Rough figures, taken from calculations and perturbed at random

At the approximate HSE level, a defect pair of Si at the Zr position and Ti at the Zr position in m-ZrO2 (remark: some electrons of Si_Zr–Ti_Zr(-3) may be the host's own; some electrons of Si_Zr(-2) may be the host's own) shows a binding energy (positive if they attract) (Fermi level at the conduction band's bottom) of -0.32 eV.

At the approximate HSE level, a defect pair of Si at the Sb position and a missing Ga atom in GaSb-I (remark: Si_Sb–v_Ga can rearrange into a lower defect) shows a binding energy (positive if they attract) (between neutral defects) of 0.31 eV.